Neural-network predictions for real and hypothetical materials.

ML-DFT (PBEsol) run on Ni3ZnB2 in C2/m, (22-1) surface finished: workfunction = 5.09 eV